# Estimates from a network trained on simulations for possibly hypothetical materials

Formula & Symmetry & System & Method & Remark & Result \\
\hline
amorphous Zr0.7Ba0.3O1.7 on 4H-SiC & - & - & ML-r2SCAN with hybrid band edges & a learned potential made the glass; this method failed a lab check & conduction band offset (CBO, barrier for electrons) 0.39 eV \\
TaSb2F11 & I4/mcm & - & ML-r²SCAN & - & rigidity modulus 14.6 GPa \\
(110) Co5 O12 Y3 surface & Ia-3d & from the bulk band edges & ML-r²SCAN & - & ionisation energy 5.92 eV \\
Hf2 Nb3 P2 & C2/m & P_i diffusion, ion charge: 2, path: the easiest & ML-r2SCAN+rVV10 on a learned potential's paths & - & diffusion energy barrier 1.66 eV \\
Bi1 Cs2 Ge1 K1 S5 & Pnma & - & ML-HSE06, on the structure from r2SCAN+rVV10 & - & HSE06 electronic dielectric constant 4.23 \\
BaSn0.5Ti0.5O3/PbSnO3 on CaHfO3(001) & - & - & an ML model of a dielectric-dependent hybrid + spin-orbit coupling & this method failed a lab check & conduction band offset E_c(PbSnO3) − E_c(BaSn0.5Ti0.5O3) -1.05 eV \\
Si0.03125Ge0.875Sn0.09375/Si0.3125Ge0.6875 on Ge(001) & - & - & ML-HSE06 + spin-orbit coupling & this method failed a lab check & valence band offset E_v(Si0.03125Ge0.875Sn0.09375) − E_v(Si0.3125Ge0.6875) 0.36 eV \\
Ge6Sb71Te23 glass & - & - & ML-r2SCAN with HSE06's shift & a learned potential made the glass; this method failed a lab check & estimated optical gap E_opt from Tauc extrapolation 0.27 eV \\
Si16As45Te14Se25 glass & - & - & an ML model of a learned potential & - & mass per unit volume 4.09 g/cc \\
B1 Cd1 F3 O1 & I-4m2 & - & ML-r²SCAN & - & effective mass of electrons 0.55 m_e \\
Ga4Si23S73 glass & - & - & ML-HSE & a learned potential made the glass & estimated band gap excluding tail states 3.48 eV \\
NaTeAgAs2 & P-3m1 & - & ML-HSEsol & without LO-TO splitting & highest-frequency Γ mode without LO–TO splitting 218 1/cm \\
O3 Sr2 Zn1 & P-3m1 & - & ML-r²SCAN & - & effective mass of electrons 0.37 m_e \\
In1 Na3 Te3 & R3c & - & ML-r²SCAN & - & electronic contribution to the dielectric constant from r2SCAN 5.64 \\
InPS4(100) [I-4] covered by zinc sulfide (10-10) [P6_3mc] [4H polytype] & - & - & ML-r2SCAN+rVV10 with HSE06 band edges & - & valence band offset E_v(ZnS) − E_v(InPS4) 0.59 eV \\
Si0.71Mg0.29O0.82N0.594 glass & - & - & ML-r2SCAN+rVV10 & a learned potential made the glass & formation energy per atom (E_form) -2.13 eV per atom \\
glassy Fe69Co23Y8 & - & - & ML-r²SCAN & a learned potential made the glass & formation energy per atom (E_form) 0.07 eV per atom \\
(213) Bi2 Na1 Ti2 W4 surface & I4/mmm & - & ML-RPBE & - & H adsorption energy (RPBE) -0.65 eV \\
As1 K1 Li1 Rb1 & P-3m1 & - & ML-HSE & - & estimated energy gap 0.96 eV \\
Ge1 Mg1 Pr1 & P4/nmm & neutral vacant Mg site (VMg), Mg-rich & ML-r²SCAN & - & energy of formation 0.93 eV \\
ordered Cs1.5Rb1.5LiInBr3Cl2 & P6_3mc & - & ML-r2SCAN+rVV10 & - & estimated energy gap 3.41 eV \\
Cl4 K2 Mg1 & Fd-3m & - & ML-r2SCAN+rVV10 & - & rigidity modulus 7.3 GPa \\
(100) Hg2 Pt7 U1 surface & C2/m & - & ML-RPBE & - & S adsorption energy (RPBE) -0.18 eV \\
a-B0.8Si0.2O1.6/4H-SiC & - & - & ML-r2SCAN with hybrid band edges & a learned potential made the glass; this method failed a lab check & conduction band offset (CBO, barrier for electrons) 3.73 eV \\